Estimates for ideal, clean interfaces

According to surrogate r2SCAN+rVV10, P63/mcm Hf5Al3N(10-10) on Cmcm YSi(001) has a separation work of 2.1 J/m^2.

According to surrogate r2SCAN+rVV10, HfSi2(021) grown on HfH2(101) has a separation work of 2.2 J/m^2.

At the surrogate r2SCAN+rVV10 level, SrPd2(111) grown on PbO(100) (remark: this method failed a lab check: work of separation) shows a separation work of 0.9 J/m^2.

At the surrogate r2SCAN+rVV10 level, P21/c Ba2TiO4(001) on P4/nmm Bi2OS2(001) shows a separation work of 0.6 J/m^2.

According to surrogate r2SCAN+rVV10, Fe(110) bonded to N-terminated MoN(11−20) (remark: this method has passed no lab check, and failed one on pairs that react) has an ideal work of separation (W_sep) of 2.6 J/m^2.

According to surrogate r2SCAN+rVV10, Li(111) grown on Rh(100) has a separation work of 3.4 J/m^2.

At the surrogate r2SCAN+rVV10 level, Pm-3m ScPt3(110) on Fm-3m TbAs(100) shows a separation work of 2.8 J/m^2.

At the surrogate r2SCAN+rVV10 level, MgTe(11-20) grown on La2Sn2O7(100) shows a separation work of 1.1 J/m^2.